## In$_{0.25}$Al$_{0.3125}$Ga$_{0.4375}$As–In$_{0.5625}$Ga$_{0.4375}$As$_{0.9375}$Sb$_{0.0625}$ heterointerface, strained to InP (001)
ML-HSE06 with spin–orbit coupling results
remark: this method failed a lab check
ΔE$_{v}$ (first layer relative to the second layer): -0.18 eV

## LaAlB$_{2}$ in P6/mmm, #191
ML-r2SCAN+rVV10, quasi-harmonic to first order results
α$_{V}$/3 at room temperature (r2SCAN): 8.8 ×10⁻⁶ K⁻¹

## Gd$_{4}$Hf$_{3}$O$_{12}$ in P$\bar{1}$, #2
ML-HSE results
high-frequency relative permittivity: 3.98

## Ta$_{3}$MnFe$_{2}$ in Cmmm, #65, (201)-oriented surface
ML-r²SCAN results
E$_{vac}$ − E$_{F}$: 4.39 eV

## LaGdGaO$_{4}$ in P$\bar{1}$, #2
ML-r²SCAN results
formation energy: -3.11 eV atom⁻¹

## Ba$_{3}$Cu$_{2}$O$_{5}$ in Immm, #71
ML-HSE results
high-frequency relative permittivity: 4.85

## glassy Ga$_{14}$Te$_{86}$ (at.%)
ML-r2SCAN+D3 results
remark: a learned potential made the glass
ΔE$_{f}$: -0.01 eV atom⁻¹

## K$_{2}$H$_{2}$P$_{2}$O$_{6}$·2H$_{2}$O in P2$_{1}$/c, #14, (001)-oriented surface, from the bulk band edges
ML-r²SCAN results
ionization potential (IP): 6.88 eV

## Ga2OF4 in Cc
ML-r²SCAN results
formation energy: -2.62 eV atom⁻¹

## BaTi$_{3}$Ga$_{5}$ in P6$_{3}$/mmc, #194
ML-PBEsol with spin–orbit coupling results
room-temperature resistivity: 87 μΩ cm

## amorphous Ga2Sn2O7 on Si
ML-r2SCAN with hybrid band edges, after melting in r2SCAN results
remark: this method failed a lab check
ΔE$_{c}$ (insulator relative to the semiconductor): -1.16 eV

## Pt$_{2}$BiS$_{3}$ in P$\bar{3}$m1, #164
ML-HSE results
predicted band-gap energy: 0.00 eV